ML-r2SCAN+rVV10 gives LiGaCl4 (lithium tetrachlorogallate) (space group Pnma, no. 62) a mh* of 4.4 m_0.
ML-r2SCAN and HSE06 predicts that PtZnF6 (space group Cc, no. 9) has an ε∞ of 2.71.
ML-r2SCAN+rVV10 with HSE06 band edges gives Ni (001) on a SrMoO4 (112) substrate a Schottky barrier Φn of 0.99 eV.
ML-r2SCAN with HSE06 band edges gives an O substitutional on N in Li3BN2 (lithium nitridoborate) (space group P2_1/c, no. 14) (growth conditions giving the lowest defect formation energy) (remark: further charges may be stable) a formation energy for EF in the middle of the band gap of 0.85 eV.